Predictions of a model fitted to DFT for possibly hypothetical materials (not simulated directly)

formula, theory, remark, unrelaxed W_sep [J m⁻²]
"crystalline RuAlN2/a-HfO2 interface, with 4.5 interfacial O atoms per nm²", ML-r2SCAN meta-GGA, a learned potential made the glass, 4.19